Learned estimates of DFT results (not simulated directly).

With ML-r2SCAN, we obtain for BaPd2SnP [Pmma] an electron-phonon resistivity at 300 K of 32 micro-ohm cm.

Calculations on MoRu2 [Pmmm] with ML-r2SCAN yield an electron-phonon resistivity at 300 K of 17 micro-ohm cm.

Calculations on iridium monosilicide (IrSi) [Pmmn] with ML-r2SCAN yield an electron-phonon resistivity at 300 K of 23 micro-ohm cm.

Calculations on Ba3Ir4Ga4 [I-43m] with ML-r2SCAN yield an electron-phonon resistivity at 300 K of 86 micro-ohm cm.

Calculations on AgErHg2 [Fm-3m] with ML-r2SCAN yield an electron-phonon resistivity at 300 K of 17 micro-ohm cm.

With ML-PBEsol, we obtain for LaCrSbO [C2/m] an electron-phonon resistivity at 300 K of 110 micro-ohm cm.

Calculations on MnPd7V2 [I4/mmm] with ML-PBEsol yield an electron-phonon resistivity at 300 K of 32 micro-ohm cm.

Calculations on HfMgZnAg [I-42m] with ML-r2SCAN yield an electron-phonon resistivity at 300 K of 16 micro-ohm cm.

Calculations on Si6Pd13Zn4 [C2/m] with ML-r2SCAN yield an electron-phonon resistivity at 300 K of 34 micro-ohm cm.

With ML-r2SCAN, we obtain for Si3Y2B8N [P-6m2] an electron-phonon resistivity at 300 K of 15 micro-ohm cm.

Calculations on Ho2NiGe6 [Amm2] with ML-r2SCAN yield an electron-phonon resistivity at 300 K of 37 micro-ohm cm.

Calculations on LaSn [Cmcm] with ML-r2SCAN yield an electron-phonon resistivity at 300 K of 55 micro-ohm cm.

Calculations on TbNi6Ge4 [R-3m] with ML-r2SCAN yield an electron-phonon resistivity at 300 K of 45 micro-ohm cm.

Calculations on Ti6AuIn [Pm-3] with ML-r2SCAN yield an electron-phonon resistivity at 300 K of 67 micro-ohm cm.

Calculations on Ba5Co5Pb [P-6m2] with ML-PBEsol + SOC yield an electron-phonon resistivity at 300 K of 98 micro-ohm cm.

Calculations on TiVCP [P63mc] with ML-PBEsol yield an electron-phonon resistivity at 300 K of 25 micro-ohm cm.

Calculations on LaFeCuAl5 [Imm2] with ML-r2SCAN yield an electron-phonon resistivity at 300 K of 28 micro-ohm cm.

With ML-PBEsol, we obtain for AlAg4Sn4Sb3 [I-42d] an electron-phonon resistivity at 300 K of 46 micro-ohm cm.

Calculations on La2ThZr3B6 [P4/mmm] with ML-r2SCAN yield an electron-phonon resistivity at 300 K of 48 micro-ohm cm.

Calculations on Sc6Ti9Cu5 [P63mc] with ML-r2SCAN yield an electron-phonon resistivity at 300 K of 199 micro-ohm cm.

With ML-PBEsol, we obtain for Cu3AuIn [Imma] an electron-phonon resistivity at 300 K of 7 micro-ohm cm.

Calculations on MgPd2Bi [P4/mmm] with ML-PBEsol yield an electron-phonon resistivity at 300 K of 20 micro-ohm cm.

With ML-r2SCAN, we obtain for AmSb8P4Pt6 [P2/m] an electron-phonon resistivity at 300 K of 54 micro-ohm cm.

Calculations on Th4CoGe8 [Pmm2] with ML-r2SCAN yield an electron-phonon resistivity at 300 K of 60 micro-ohm cm.

With ML-PBEsol + SOC, we obtain for Zr4W2Re7 [R-3m] an electron-phonon resistivity at 300 K of 69 micro-ohm cm.

With ML-r2SCAN, we obtain for Fe2Pd8Ag [C2/m] an electron-phonon resistivity at 300 K of 8 micro-ohm cm.

With ML-PBEsol, we obtain for Sr2Th4H13 [Pmmm] an electron-phonon resistivity at 300 K of 35 micro-ohm cm.

With ML-r2SCAN, we obtain for Mn6FeSnN2 [P4/mmm] an electron-phonon resistivity at 300 K of 47 micro-ohm cm.

With ML-r2SCAN, we obtain for Tc2Ge3MoAsIr2 [Pm] an electron-phonon resistivity at 300 K of 72 micro-ohm cm.

Calculations on CeMnFeB6 [C2/m] with ML-r2SCAN yield an electron-phonon resistivity at 300 K of 52 micro-ohm cm.

Calculations on Y5Sn3Ge [P6_3/mcm] with ML-PBEsol yield an electron-phonon resistivity at 300 K of 123 micro-ohm cm.

With ML-PBEsol + SOC, we obtain for NiAs-type rhodium monotelluride an electron-phonon resistivity at 300 K of 25 micro-ohm cm.